Learned estimates of DFT results for real and hypothetical materials:

With ML-r2SCAN+rVV10, we obtain for Cu(111) deposited on KBr(110) (rock salt structure) (remark: this method failed a lab check) an ideal work of separation (W_sep) of 0.47 J m-2.
Calculations on Pt2HfO6 [No. 162] with ML-r2SCAN meta-GGA yield an electron band mass of 0.99 m₀.